# Surrogate-model predictions (not calculations)

With ML-r2SCAN, we obtain for Sr2Ga2Zn15 [R-3m] an interband ε2 (0.75 eV) of 79.